SiO2/HfO2 (amorphous, oxide dipole layer with Mg/Be = 75/25) was studied in ML-r²SCAN (remark: a learned potential made the glass; this method failed a lab check; the HfO2 is largely crystalline), where its threshold shift equals -0.26 V.